Estimates, from a fitted model

# ML-estimated lattice constant [Å]; ML-estimated Debye characteristic temperature [K]; ML-estimated highest phonon frequency [wavenumbers]
hexagonal Ho$_{2}$CCl (P6$_{3}$/mmc), 3.57 310 429
P4/n Gd2WO5, 7.8 390 744
cubic Ba$_{0.5}$Ne$_{0.5}$ (Fm-3m), 5.31 120 219
P42/mnm Ni0.95Fe0.05F2, 4.86 460 531
trigonal Ag$_{2}$PdF$_{6}$ (P-3m1), 5.44 200 559
hexagonal HfTeGa (P6$_{3}$/mmc), 3.87 280 209
hexagonal Y$_{5}$Ge$_{0.7}$Sb$_{2.3}$ (P6$_{3}$/mcm), 9.5 270 220
cubic Al$_{2}$Pb$_{3}$Se$_{3}$O$_{12}$ (Ia-3d), 10.1 320 875